Neural-network predictions for materials that may not exist (not simulated directly)

[ML-r2SCAN+rVV10] In4AsSe3 (I4/mmm), neutral In vacancy, In-rich: defect formation energy = 0.02 eV
[ML-r²SCAN] Mg3Tl6Zn2Si3S14 (#98), neutral S vacancy, S-rich: defect formation energy = 2.56 eV